{"compound": "Al1 In1 K2 Te4", "space_group": "I4̄", "system": "Va(K), in the growth that favours it most", "method": "ML-r²SCAN+rVV10 with HSE06 band edges", "remark": "further charges may be stable", "ΔEf(q = 0) with the Fermi energy at the VBM [eV]": 1.0}
{"compound": "P2 Pd1", "space_group": "C2/c", "system": "Hᵢ, in the growth that favours it most", "method": "ML-r²SCAN with HSE06 band edges", "remark": "further charges may be stable", "ΔEf(q = 0) with the Fermi energy at the VBM [eV]": 1.7}
{"compound": "ordered Cd₀.₅Zn₀.₅Se", "space_group": "Cm", "system": "Sm(Cd), in the growth that favours it most", "method": "ML-r²SCAN+rVV10 with HSE06 band edges", "remark": "further charges may be stable", "ΔEf(q = 0) with the Fermi energy at the VBM [eV]": 1.8}
{"compound": "valentinite (Sb₂O₃)", "system": "Sn(Sb), in the growth that favours it most", "method": "ML-r²SCAN with HSE06 band edges", "remark": "further charges may be stable", "ΔEf(q = 0) with the Fermi energy at the VBM [eV]": 1.5}
{"compound": "H1 O8 P2 Rb1 Zn2", "space_group": "P1̄", "system": "F(O), in the growth that favours it most", "method": "ML-r²SCAN with HSE06 band edges", "remark": "further charges may be stable", "ΔEf(q = 0) with the Fermi energy at the VBM [eV]": 2.5}
{"compound": "Cu2CoSiTeSe3", "space_group": "Cm", "system": "Cu vacancy, in the growth that favours it most", "method": "ML-r²SCAN with HSE06 band edges", "remark": "further charges may be stable", "ΔEf(q = 0) with the Fermi energy at the VBM [eV]": 0.6}
{"compound": "Ba3MgTa2O9", "space_group": "P-3m1", "system": "Al on Mg's site, in the growth that favours it most", "method": "ML-r²SCAN with HSE06 band edges", "remark": "further charges may be stable", "ΔEf(q = 0) with the Fermi energy at the VBM [eV]": 1.0}
{"compound": "B3 Ho1 Li6 O9", "space_group": "P2₁/c", "system": "F(O), in the growth that favours it most", "method": "ML-r²SCAN with HSE06 band edges", "remark": "further charges may be stable", "ΔEf(q = 0) with the Fermi energy at the VBM [eV]": 2.7}